| Formula | Symmetry | Functional | Predicted bandgap energy [eV] |
|---|---|---|---|
| MgCuTe | F-43m | ML-r²SCAN | 0.00 |
| AuCoMg2N | No. 123 | ML-r²SCAN | 0.00 |